Estimated by a model fitted to DFT

[estimated r2SCAN+rVV10] tetragonal MgAs4 (100) covered by orthorhombic YGe3 (010) (remark: this method failed a lab check: work of separation): work per unit area to separate the interface into two free surfaces = 1.7 J m⁻²
[estimated r2SCAN+rVV10] hexagonal WS2 (0001) covered by trigonal CaMg2Bi2 (0001): work per unit area to separate the interface into two free surfaces = 0.4 J m⁻²
[estimated r2SCAN+rVV10] rhombohedral NaHoS2 (0001) covered by β-Co (111) (remark: this method failed a lab check: work of separation): work per unit area to separate the interface into two free surfaces = 0.4 J m⁻²
[estimated r2SCAN+rVV10] Pd (001) on Mo2N (100) (remark: this method has passed no lab check, and failed one on pairs that react): reversible work per unit area to separate the interface into two free surfaces = 3.7 J m⁻²
[estimated r2SCAN+rVV10] hexagonal YSi2 (11-20) covered by orthorhombic Pd3Te2 (110): work per unit area to separate the interface into two free surfaces = 2.1 J m⁻²
[estimated r2SCAN+rVV10] P-6m2 WN(0001) on P21 HfZrO4(10-2) [ferroelectric hafnia (210)] (remark: this method failed a lab check: work of separation): work per unit area to separate the interface into two free surfaces = 2 J m⁻²
[estimated r2SCAN+rVV10] hexagonal Na3Sb (0001) covered by body-centered cubic W (111) (remark: this method failed a lab check: work of separation): work per unit area to separate the interface into two free surfaces = 1.3 J m⁻²
[estimated r2SCAN+rVV10] tetragonal Ta2B (101) covered by face-centered cubic Al (111): work per unit area to separate the interface into two free surfaces = 3.8 J m⁻²
[estimated r2SCAN+rVV10] tetragonal Bi2O2Te (101) covered by cubic SrO (100): work per unit area to separate the interface into two free surfaces = 0.8 J m⁻²
[estimated r2SCAN+rVV10] P4/mmm PdHg(101) on R3m InSe(0001) (remark: this method failed a lab check: work of separation): work per unit area to separate the interface into two free surfaces = 0.6 J m⁻²
[estimated r2SCAN+rVV10] Cmcm FeAl6(111) on C2/m TiO(001): work per unit area to separate the interface into two free surfaces = 2.2 J m⁻²
[estimated r2SCAN+rVV10] hexagonal Ho (0001) covered by hexagonal Zr (10-10): work per unit area to separate the interface into two free surfaces = 2.9 J m⁻²
[estimated r2SCAN+rVV10] orthorhombic OsP2 (101) covered by orthorhombic LaRh (010) (remark: this method failed a lab check: work of separation): work per unit area to separate the interface into two free surfaces = 3 J m⁻²
[estimated r2SCAN+rVV10] Im-3m Fe(100) on P42/mmc PtS(101) (remark: this method failed a lab check: work of separation): work per unit area to separate the interface into two free surfaces = 2.5 J m⁻²
[estimated r2SCAN+rVV10] tetragonal AuI (001) covered by orthorhombic SiSe2 (010): work per unit area to separate the interface into two free surfaces = 0.2 J m⁻²
[estimated r2SCAN+rVV10] Im-3m Li(111) on P-3m1 HfS2(0001) (remark: this method failed a lab check: work of separation): work per unit area to separate the interface into two free surfaces = 1.4 J m⁻²
[estimated r2SCAN+rVV10] Fd-3m TiW(100) [bcc (100)] on P42/mnm MgF2(110) (remark: this method failed a lab check: work of separation): work per unit area to separate the interface into two free surfaces = 1 J m⁻²
[estimated r2SCAN+rVV10] tetragonal NbPd3 (101) covered by face-centered cubic Rh (111): work per unit area to separate the interface into two free surfaces = 5.4 J m⁻²
[estimated r2SCAN+rVV10] orthorhombic Ge2ON2 (100) covered by hexagonal C (0001) (remark: this method failed a lab check: work of separation): work per unit area to separate the interface into two free surfaces = 0.4 J m⁻²
[estimated r2SCAN+rVV10] P-3m1 MgI2(0001) on Ibam Ba2ZnSb2(110): work per unit area to separate the interface into two free surfaces = 0.2 J m⁻²
[estimated r2SCAN+rVV10] Pm-3m ErMg(100) on Cmcm NiB(010): work per unit area to separate the interface into two free surfaces = 3.2 J m⁻²
[estimated r2SCAN+rVV10] I4/m Ti5Se4(110) on Pm-3m LiTl(100): work per unit area to separate the interface into two free surfaces = 1.1 J m⁻²
[estimated r2SCAN+rVV10] tetragonal TaP (101) covered by hexagonal Pt2Ge (11-21): work per unit area to separate the interface into two free surfaces = 3.2 J m⁻²
[estimated r2SCAN+rVV10] hexagonal MoTe2 (0001) covered by orthorhombic Cu2SnTe3 (101) (remark: this method failed a lab check: work of separation): work per unit area to separate the interface into two free surfaces = 0.4 J m⁻²
[estimated r2SCAN+rVV10] Pmmn Ag3Sn(001) on I4/mmm NbPd3(001): work per unit area to separate the interface into two free surfaces = 2.9 J m⁻²
[estimated r2SCAN+rVV10] Fd-3m YNi2(111) on Pm-3m Cu3Au(100): work per unit area to separate the interface into two free surfaces = 3.4 J m⁻²
[estimated r2SCAN+rVV10] Pm-3m MgAu(110) on Pm-3m RuAl(111): work per unit area to separate the interface into two free surfaces = 3 J m⁻²
[estimated r2SCAN+rVV10] ilmenite-type CaSnO3 (0001) covered by monoclinic ZnSiO3 (100): work per unit area to separate the interface into two free surfaces = 1.7 J m⁻²
[estimated r2SCAN+rVV10] orthorhombic Sr2SnS4 (010) covered by orthorhombic CaAg (111) (remark: this method failed a lab check: work of separation): work per unit area to separate the interface into two free surfaces = 1 J m⁻²
[estimated r2SCAN+rVV10] hexagonal Nb3Se4 (10-10) covered by orthorhombic Cu2SnTe3 (010): work per unit area to separate the interface into two free surfaces = 0.9 J m⁻²
[estimated r2SCAN+rVV10] hexagonal Co (10-10) covered by cubic Ir (100): work per unit area to separate the interface into two free surfaces = 4.8 J m⁻²
[estimated r2SCAN+rVV10] CuAu-type NbIr (101) covered by hexagonal C (0001): work per unit area to separate the interface into two free surfaces = 0.8 J m⁻²